Machine-learning estimates, not calculations

At the ML-HSE06 level, interstitial Sn atoms [+2] in ZnS (F-43m) (zinc-blende) shows a rate-limiting migration barrier of 1.07 eV.

According to ML-predicted HSE06, diffusing Co interstitials carrying total charge +1 in AlAs (F-43m) (zinc-blende) has a migration barrier of 0.69 eV.

At the ML-r2SCAN level, the Ca_Si-V_Si pair in the 0 charge state in 4H-SiC shows a migration energy of 4.44 eV.

At the estimated r2SCAN level, interstitial Br atoms in the +3 charge state in HfO2 (polar orthorhombic) shows a migration enthalpy of 1.65 eV.

At the ML-estimated HSE06 level, Sb(i) with charge +5 in rhombohedral LiTaO3 shows a migration barrier of 3.5 eV.

At the surrogate HSE06 level, Fe on interstitial sites, q = 0 in quartz-type GeO2 shows a migration barrier of 0.37 eV.

According to ML-r2SCAN, substitutional Lu on the Si sublattice diffusing with a Si vacancy [-1] in Si (diamond-cubic) has a migration barrier of 2.34 eV.

According to ML-predicted HSE06, Hf interstitial [+2] in ZnTe (F-43m) (zinc-blende) has an activation energy for migration of 1.59 eV.

According to ML-predicted r2SCAN, Si-site Sn with an adjacent Si vacancy in fluorite-type NiSi2 has an energy barrier for diffusion (excluding formation) of 1.84 eV.

At the ML-HSE06 level, B(Cd) diffusing via V(Cd) with charge -1 in CdTe (zinc-blende) shows a migration barrier of 1.94 eV.

According to ML-predicted HSE06, the Ge interstitial in the +4 charge state in Sc2O3 (Ia-3) (bixbyite) has an activation energy for migration of 2.15 eV.

At the ML-predicted r2SCAN level, vacancy-mediated Sn diffusion in ZnSe (F-43m) (zinc-blende, on Zn's site, paired with a vacancy of Zn, charge 0) shows a rate-limiting migration barrier of 1.64 eV.

At the ML-estimated HSE06 level, migration of interstitial ruthenium in YOF (R-3m) (rhombohedral, charge +1) shows an energy barrier for diffusion (excluding formation) of 2.06 eV.

According to ML-r2SCAN, Ti migration by the interstitial mechanism in MgO (Fm-3m) (rock-salt, charge 0) has an energy barrier for diffusion (excluding formation) of 0.96 eV.